Surrogate-model predictions

crystal & space group & case & method & remark & result \\
\hline
monoclinic hafnium(IV) oxide & - & Sc-on-Hf substitution paired with a vanadium interstitial & ML-estimated HSE06 hybrid DFT & - & binding energy (> 0 is attractive) for (Sc_Hf–vanadiumᵢ)⁺ from Sc_Hf⁻ + vanadiumᵢ²⁺ 0.85 eV \\
zircon, ZrSiO4 & - & Ti on the Si sublattice directly beside La at a site normally held by Zr & ML-predicted HSE06 & - & binding energy (positive if they attract) (La_Zr(-1) + Ti_Si(0) → La_Zr–Ti_Si(-1)) 0.08 eV \\
zinc-blende GaP & F-43m & single N atom replacing P with an extra Cr atom between lattice sites as its nearest neighbour & estimated HSE06 & shallow levels aren't counted & +2/+1 level relative to the VBM 0.14 eV \\
2H-AlN & - & interstitial H atom and P substituting for N side by side & ML-estimated HSE06 & - & fixed-charge binding energy (q = -1) 0.25 eV \\
HfZrO4 & Pc & nearest-neighbor pair of titanium in place of one hafnium atom and a Ta_Hf substitution, an ordered alloy & ML-HSE06 & - & binding energy (positive if they attract) (Ta_Hf(+1) + Ti_Hf(-1) → Ta_Hf–Ti_Hf(0)) 0.28 eV \\
hafnon, HfSiO4 & - & S at a site normally held by O paired with substitutional Nb on the Hf site at nearest-neighbour distance & ML-estimated HSE06 & - & binding energy of the neutral pair 0.51 eV \\
cubic In2O3 & - & lithium atom occupying an indium site beside barium in place of one indium atom & surrogate HSE06 & shallow levels aren't counted & transition level above valence band (-2/-3) 2.12 eV \\
zinc-blende CdTe & - & Ru_int carrying total charge +2 & ML-r2SCAN & - & kinetic barrier to long-range diffusion 0.88 eV \\
tetragonal ZrO2 & - & +1 state of interstitially diffusing Sc & ML-estimated r2SCAN & - & migration barrier 1.84 eV \\
GaN & - & interstitial Cr atoms carrying total charge +1, wurtzite & estimated r2SCAN & - & activation energy for migration 1.42 eV \\
rutile SnO2 & P42/mnm & S_O substitutional defect as a nearest neighbour of Ca substituting for Sn & ML-HSE06 & - & binding energy (attraction positive) for Ca_Sn(-1) + S_O(+6) → Ca_Sn–S_O(+5) 4.87 eV \\
4H-SiC & P63mc & Cr at an interstitial site and one Ti atom in place of a host C atom side by side & estimated HSE06 & shallow levels aren't counted & energy of the +1/0 transition above the valence band top 2.24 eV \\
wurtzite ZnO & - & Al_Zn-C_i complex & ML-predicted HSE06 & - & binding energy (attraction positive) for Al_Zn(+1) + C_i(+2) → Al_Zn–C_i(+3) -1.2 eV \\
zinc-blende SiGe & F-43m & Ag on Si's site next to Sc on Ge's site, an ordered alloy & ML-predicted HSE06 & - & binding energy at E_F = the valence band's top 0.9 eV \\
diamond & - & sodium atom at an interstitial site beside molybdenum in place of one carbon atom & ML-predicted HSE06 & - & E_B (neutral) 2.73 eV \\
In0.5Ga0.5As, with In and Ga in alternate (001) planes (the real alloy is mostly random) & - & first-neighbour pair formed by interstitial Ni and the F-on-As substitution & estimated HSE06 & shallow levels aren't counted & +2/+1 level relative to the VBM 0.38 eV \\